Estimates, from a fitted model

# ML-estimated refractive index; ML-estimated enthalpy of formation from the elements [eV/atom]; ML-estimated modulus of compression [gigapascals]; ML-estimated E_g [eV]
H4PBrO4: 1.57 -1.38 20 6.41
potassium hexachlororuthenate(IV): 1.86 -1.48 17 1.77
SrSb<sub>2</sub>(H<sub>4</sub>O<sub>3</sub>)<sub>6</sub>: 1.57 -1.24 32 5.20
Sr0.995Eu0.005H0.28F1.72: 1.45 -3.75 63 7.27
Pd<sub>3</sub>Al<sub>1.9</sub>Sc<sub>0.1</sub>Si<sub>6</sub>O<sub>18</sub>: 1.73 -2.66 80 3.02
Ca<sub>0.5</sub>Ba<sub>0.5</sub>Lu<sub>6</sub>Ge<sub>7</sub>O<sub>24</sub>: 1.82 -2.87 130 5.37
barium thioaluminate: 2.07 -1.81 38 5.01
HfBe<sub>2</sub>O<sub>4</sub>: 1.90 -3.41 200 6.19
Ca2ZnSbN: 3.19 -0.90 62 1.02
BH6I3O12: 1.82 -0.86 26 4.06
KNa3Se2: 1.94 -1.26 24 2.51
CaO<sub>10</sub>Se<sub>3</sub> (space group P2<sub>1</sub>/c): 1.67 -1.17 33 4.45
Lu<sub>2</sub>Te<sub>3</sub>MoSe<sub>2</sub>: 3.38 -1.12 44 0.45
BaLi<sub>2</sub>GeO<sub>4</sub>: 1.75 -2.53 79 5.62
In2Mo2O9: 1.88 -1.93 48 3.89
K<sub>3</sub>Ta<sub>3</sub>Ge<sub>2</sub>O<sub>13</sub>: 1.92 -2.62 110 4.17